Estimated by a model fitted to DFT

Crystal, Case, Method, Remark, Transition level above valence band (+2/+1) [eV]
4H-SiC, Ni in an interstitial position complexed with Cu in an interstitial position, surrogate HSE06, shallow levels aren't counted, 0.44